{"formula": "Hf2Pd on In2AsP(001)", "xc": "ML-r2SCAN", "interfacial energy γ [J m-2]": -0.13}
{"formula": "CdTe (110) with a Ta2Si overlayer", "xc": "ML-r2SCAN", "interfacial energy γ [J m-2]": 1.50}
{"formula": "NbB on c-BN(110)", "xc": "ML-r2SCAN", "interfacial energy γ [J m-2]": 4.25}
{"formula": "RhSi on α-Ga2O3(0001)", "xc": "ML-r2SCAN", "interfacial energy γ [J m-2]": 0.71}
{"formula": "InGaP2 (110) with a TiRh3 overlayer", "xc": "ML-r2SCAN", "interfacial energy γ [J m-2]": -0.13}
{"formula": "Si (001) with a TaPt3 overlayer", "xc": "ML-r2SCAN", "interfacial energy γ [J m-2]": 0.21}
{"formula": "SiGe (001) with a Pd2Si overlayer", "xc": "ML-r2SCAN", "interfacial energy γ [J m-2]": 0.96}
{"formula": "ZnO (10-10) with a CuAl2 overlayer", "xc": "ML-r2SCAN", "interfacial energy γ [J m-2]": -2.89}
{"formula": "F-terminated diamond (001) with a Ni overlayer", "xc": "ML-r2SCAN", "interfacial energy γ [J m-2]": -1.75}
{"formula": "Cd2SeTe (001) with an YSn3 overlayer", "xc": "ML-r2SCAN", "interfacial energy γ [J m-2]": -0.46}
{"formula": "Ge (111) with a ScNi2Ga overlayer", "xc": "ML-r2SCAN", "interfacial energy γ [J m-2]": -0.05}
{"formula": "diamond (001) with a PtIn2 overlayer", "xc": "ML-r2SCAN", "interfacial energy γ [J m-2]": 4.83}
{"formula": "BP (110) with an ErAs overlayer", "xc": "ML-r2SCAN", "interfacial energy γ [J m-2]": 1.85}
{"formula": "β-Ga2O3 (100) with a ZrGe overlayer", "xc": "ML-r2SCAN", "interfacial energy γ [J m-2]": -2.39}
{"formula": "AlSb (110) with a Zr3Ir overlayer", "xc": "ML-r2SCAN", "interfacial energy γ [J m-2]": 0.11}
{"formula": "Tb on ZnO(10-10)", "xc": "ML-r2SCAN", "interfacial energy γ [J m-2]": -7.10}
{"formula": "Os on diamond(110)", "xc": "ML-r2SCAN", "interfacial energy γ [J m-2]": 4.74}
{"formula": "GaN (10-10) with an Ir2Si overlayer", "xc": "ML-r2SCAN", "interfacial energy γ [J m-2]": 1.36}
{"formula": "3C-SiC (110) with a Hf2Pd overlayer", "xc": "ML-r2SCAN", "interfacial energy γ [J m-2]": 1.33}
{"formula": "SiGe (110) with a MgGa2 overlayer", "xc": "ML-r2SCAN", "interfacial energy γ [J m-2]": 0.69}
{"formula": "InP (001) with a VSi2 overlayer", "xc": "ML-r2SCAN", "interfacial energy γ [J m-2]": 1.49}
{"formula": "BP (001) with a CoSi2 overlayer", "xc": "ML-r2SCAN", "interfacial energy γ [J m-2]": 1.55}
{"formula": "6H-SiC (000-1) with an IrSn2 overlayer", "xc": "ML-r2SCAN", "interfacial energy γ [J m-2]": 1.50}
{"formula": "diamond (001) with a ZrRh3 overlayer", "xc": "ML-r2SCAN", "interfacial energy γ [J m-2]": 3.87}
{"formula": "β-Ga2O3 (100) with a CrGe overlayer", "xc": "ML-r2SCAN", "interfacial energy γ [J m-2]": 1.95}
{"formula": "GaSb (001) with a TaPt2 overlayer", "xc": "ML-r2SCAN", "interfacial energy γ [J m-2]": 0.76}
{"formula": "Si (001) with a TiNi2Ga overlayer, with segregated Ge", "xc": "ML-r2SCAN", "interfacial energy γ [J m-2]": 0.55}
{"formula": "Ni3B on N-terminated diamond(001)", "xc": "ML-r2SCAN", "interfacial energy γ [J m-2]": 3.53}
{"formula": "ZnTe (001) with a TiCr2 overlayer", "xc": "ML-r2SCAN", "interfacial energy γ [J m-2]": 0.75}
{"formula": "ZnO (10-10) with a Nb3Sn overlayer", "xc": "ML-r2SCAN", "interfacial energy γ [J m-2]": 0.24}
{"formula": "PtGa2 on H-terminated diamond(110)", "xc": "ML-r2SCAN", "interfacial energy γ [J m-2]": 0.12}
{"formula": "InAlP2 (110) with a Ti3SiC2 overlayer", "xc": "ML-r2SCAN", "interfacial energy γ [J m-2]": -0.80}